ML estimates for real and hypothetical materials (not first-principles results)

Calculations on hexagonal SrPtIn (#189) with ML-r²SCAN yield an electrical resistivity at 300 K of 32 μΩ-cm. With ML-r²SCAN, we obtain for rhombohedral Y₈ZrN₆ (#148) an electrical resistivity at 300 K of 32 μΩ-cm.